Machine-learning estimates, not calculations

* sphalerite ZnSe, one Nb atom in place of a host Zn atom in the first coordination shell of a single Ga atom replacing Zn: ML-HSE06 binding energy (attraction positive) for Ga_Zn(+1) + Nb_Zn(0) → Ga_Zn–Nb_Zn(+1) 0.14 eV
* Hf0.5Zr0.5O2 in hafnia's polar orthorhombic form, with Hf and Zr in alternate (001) planes, Zn_Hf substitution beside Ge at a Hf site: ML-predicted HSE06 complex binding energy, Ge_Hf(+1) + Zn_Hf(0) → Ge_Hf–Zn_Hf(+1) 0.68 eV
* monoclinic HfO2 [P21/c], nearest-neighbor pair of a Mn_i interstitial and a Fe_Hf substitution: ML-HSE06 equilibrium binding energy at the host's own trapped hole's level -0.05 eV
* silicon, nearest-neighbor pair of Ge at a Si site and substitutional Ag on the Si sublattice: ML-HSE06 neutral-state association energy 0.11 eV